| compound | symmetry | method | hole effective mass mh* [m_0] |
|---|---|---|---|
| ScInTeO6 | P-31c | ML-r²SCAN | 5.1 |
| LuMgGaS4 | Imma | ML-r²SCAN | 0.99 |